Properties predicted by machine learning for known or invented materials.

Q: What does ML-r2SCAN+U give for HfZr7O16 in P1 (at 300 K)?
A: The median free path of the heat carriers is 49 nm.

Q: What does ML-r2SCAN+rVV10 give for monoclinic Tl₄RbS₃Br₇ in P2₁/c (absolute temperature 300 K)?
A: The median free path of the heat carriers is 5 nm.

Task: estimate the ML-r2SCAN result for SrSbF5 in Pbcm (at 300 K).
Answer: median free path of the heat carriers 5 nm

Task: estimate the ML-r2SCAN result for Fe2Ti4O11 in C2/c (at 300 K).
Answer: median free path of the heat carriers 31 nm